Neural-network predictions for materials that may not exist (not calculations)

Sc3AlC3(0 1 1) [No. 51] / ML-r2SCAN meta-GGA / adsorption energy of O by r2SCAN -2.93 eV